Estimates for ideal, clean interfaces

Formula	Theory	Remark	Work of interfacial separation [J m⁻²]
Im-3m Fe(110) on I-43d Bi4Si3O12(110)	ML-estimated r2SCAN+rVV10	this method failed a lab check: work of separation	1.29
hcp Os (0001)/tetragonal AgGaSe2 (110) stack	ML-estimated r2SCAN+rVV10	this method failed a lab check: work of separation	2.22